Calculated results with some random noise added

[approximate r²SCAN] AlAs in #216, migration of the Ge interstitial, zinc-blende, q=0: ΔEm for 3D migration = 0.62 eV